Estimates for ideal, clean interfaces

1. cubic RbCl(110) covered by tetragonal Nb5Se4(110): estimated r2SCAN+rVV10 (remark: this method failed a lab check: work of separation) interface separation energy 0.33 J/m2
2. cubic K2SnCl6(110) covered by cubic PtAl(110): estimated r2SCAN+rVV10 (remark: this method failed a lab check: work of separation) interface separation energy 1.19 J/m2
3. tetragonal YPO4(100) covered by monoclinic TaAs2(10-1): estimated r2SCAN+rVV10 (remark: this method failed a lab check: work of separation) interface separation energy 0.4 J/m2
4. orthorhombic ScGe(010) covered by face-centered cubic Pd(100): estimated r2SCAN+rVV10 interface separation energy 3.96 J/m2
5. tetragonal Zr5Te4(100) covered by rhombohedral Ni3S2(01-12): estimated r2SCAN+rVV10 interface separation energy 1.92 J/m2
6. cubic LaB6(111) covered by orthorhombic Pd2B(101): estimated r2SCAN+rVV10 interface separation energy 2.1 J/m2
7. orthorhombic ScAlN2(110) [wurtzite (10-10)] covered by hexagonal AgCoO2(0001): estimated r2SCAN+rVV10 interface separation energy 1.98 J/m2
8. Nowotny–Juza LiZnN(110) covered by α-CaF2(110): estimated r2SCAN+rVV10 interface separation energy 0.99 J/m2
9. orthorhombic Ag3PS4(100) covered by cubic PbTe(110): estimated r2SCAN+rVV10 interface separation energy 0.6 J/m2
10. cubic SrTl(100) covered by cubic AcH2(110): estimated r2SCAN+rVV10 interface separation energy 1.25 J/m2
11. hexagonal YCu5(10-10) covered by face-centered cubic Al(110): estimated r2SCAN+rVV10 interface separation energy 2.54 J/m2
12. P6/mmm ScB2(11-20) on Pbcn BiVO4(010): estimated r2SCAN+rVV10 (remark: this method failed a lab check: work of separation) interface separation energy 2.19 J/m2
13. orthorhombic AlGaN2(110) [wurtzite (10-10)] covered by tetragonal Ni2B(101): estimated r2SCAN+rVV10 (remark: this method failed a lab check: work of separation) interface separation energy 2.65 J/m2
14. hexagonal MoN(11-20) covered by cubic LaPt2(111): estimated r2SCAN+rVV10 interface separation energy 3.51 J/m2
15. tetragonal Mo5Si3(100) covered by hexagonal Co(10-10): estimated r2SCAN+rVV10 interface separation energy 4.22 J/m2
16. tetragonal ZnGeAs2(100) covered by L12-ordered CuAu3(100): estimated r2SCAN+rVV10 (remark: this method failed a lab check: work of separation) interface separation energy 1.84 J/m2
17. cubic ScNiBi(110) covered by hexagonal VB2(10-12): estimated r2SCAN+rVV10 (remark: this method failed a lab check: work of separation) interface separation energy 3.15 J/m2
18. interface between Ag(001) and PtCoO2(11−20): estimated r2SCAN+rVV10 (remark: this method has passed no lab check, and failed one on pairs that react) work of interfacial separation per unit area 1.79 J/m2
19. FeB-type ZrGe(001) covered by tetragonal MnPd(110): estimated r2SCAN+rVV10 interface separation energy 2.94 J/m2
20. I4/m Ta4N5(001) on Pa-3 MgTe2(100): estimated r2SCAN+rVV10 (remark: this method failed a lab check: work of separation) interface separation energy 1.01 J/m2
21. anti-K2NiF4-type Ca4P2O(001) covered by cubic BaSe(100): estimated r2SCAN+rVV10 interface separation energy 1.13 J/m2
22. cubic BaZrO3(100) covered by tetragonal FeNi(100): estimated r2SCAN+rVV10 (remark: this method failed a lab check: work of separation) interface separation energy 1.47 J/m2
23. Fm-3m NbN(100) on P63/mmc Ti2AlN(0001): estimated r2SCAN+rVV10 interface separation energy 4.11 J/m2
24. Fm-3m NaI(110) on Cmm2 V2MoO8(010): estimated r2SCAN+rVV10 interface separation energy 0.44 J/m2